Estimated by a model fitted to DFT

orthorhombic Co2Si(101)/rhombohedral KPrS2(0001) interface; surrogate r²SCAN+rVV10 (remark: this method failed a lab check: work of separation); W_sep 0.58 J/m²
cubic CoSi2(111)/hexagonal Mg(10-10) interface; surrogate r²SCAN+rVV10; W_sep 2.05 J/m²
tetragonal Ca4Bi2O(001)/cubic Cs2PtCl6(100) interface; surrogate r²SCAN+rVV10; W_sep 0.23 J/m²
orthorhombic PtGe2(110)/hexagonal Y5Si3(0001) interface; surrogate r²SCAN+rVV10; W_sep 2.76 J/m²
Cu3Au(111) on top of PdCoO2(01−12); surrogate r²SCAN+rVV10 (remark: this method has passed no lab check, and failed one on pairs that react); W_sep 1.95 J/m²
cubic GdSb(100)/cubic LiZn(100) interface; surrogate r²SCAN+rVV10; W_sep 1.73 J/m²
R-3c Ga2O3(01-12) on C2/c BiVO4(010); surrogate r²SCAN+rVV10; W_sep 1.81 J/m²
hexagonal Ti3AlC2(0001)/rhombohedral RbLaSe2(0001) interface; surrogate r²SCAN+rVV10 (remark: this method failed a lab check: work of separation); W_sep 0.33 J/m²